Estimates, from a fitted model

# ML-estimated bandgap [eV]; ML-estimated hardness [gigapascals]; ML-estimated heat conductivity [W/(m K)]; ML-estimated modulus of compression [gigapascals]; ML-estimated fusion temperature [K]
Lu0.16Nd0.84VO4 | 3.58, 5.9, 6.4, 119, 1995
CsSnCO3F | 4.05, 2.29, 1.1, 27.5, 862
Cu0.03Ni0.97Br2 | 2.69, 1.14, 2.8, 18.9, 914
Na5InGe2 (space group P2_1/m) | 0.62, 1.61, 0.9, 24.8, 867
CoP2SeO9 | 3.78, 5.2, 2.6, 60, 966
RbNd0.05Pr0.95S2 | 3.50, 1.97, 1.9, 42.1, 1783
Ba3Ga2Se6 | 2.30, 2.17, 0.79, 35.2, 1331
La9In3Cu3Sb2Se24 | 1.48, 3.03, 0.61, 54, 1354